Estimated by a model fitted to DFT

Mo3Ge(110)/trigonal SiO2(01-11) interface
functional: ML-estimated r²SCAN+rVV10
remark: this method failed a lab check: work of separation
interface separation energy: 2.59 J/m2

P4/mmm TaRu(101) on Fd-3m PrMg2(100)
functional: ML-estimated r²SCAN+rVV10
interface separation energy: 2.86 J/m2

F-43m ZnTe(111)B on F-43m BN(111)B
functional: ML-estimated r²SCAN+rVV10
interface separation energy: 1.2 J/m2

MgPdF6(0001)/RuGa2(010) interface
functional: ML-estimated r²SCAN+rVV10
interface separation energy: 3.66 J/m2

ThSe(100)/LaSF(001) interface
functional: ML-estimated r²SCAN+rVV10
remark: this method failed a lab check: work of separation
interface separation energy: 1.38 J/m2

Pd(100)/Ti5Te4(110) interface
functional: ML-estimated r²SCAN+rVV10
interface separation energy: 2.48 J/m2

InP(110)/CsO(010) interface
functional: ML-estimated r²SCAN+rVV10
interface separation energy: 0.45 J/m2

HfO2(101) (tetragonal zirconia structure) with a Ru(0001) overlayer
functional: ML-estimated r²SCAN+rVV10
remark: this method failed a lab check: a work of adhesion's change between two substrates
work of interfacial separation per unit area: 1.68 J/m2

Pt2Te3(0001)/cubic CuI(110) interface
functional: ML-estimated r²SCAN+rVV10
remark: this method failed a lab check: work of separation
interface separation energy: 0.2 J/m2

I-4 ZnAl2Se4(001) on Pm-3m SrTiO3(100)
functional: ML-estimated r²SCAN+rVV10
interface separation energy: 1.48 J/m2

Fm-3m Pd(111) on Pm-3m HfIr3(110)
functional: ML-estimated r²SCAN+rVV10
interface separation energy: 4.38 J/m2

Cr3C(001)/CsN3(100) interface
functional: ML-estimated r²SCAN+rVV10
remark: this method failed a lab check: work of separation
interface separation energy: 1.18 J/m2